- ZrTi2Ga3 (P4/mmm): ML-r2SCAN cohesive energy per atom 4.47 eV atom⁻¹